Estimated by a model fitted to DFT

compound & functional & remark & work of separation [J/m²] \\
\hline
P6$_3$/mmc Be(0001)/Fm$\bar{3}$m BaS(100) interface & ML-predicted r2SCAN+rVV10 & this method failed a lab check: work of separation & 0.77 \\